Q: What does ML-r²SCAN give for BaGa4Sn in F-43m?
A: The predicted SOC-corrected band gap is 0.00 eV.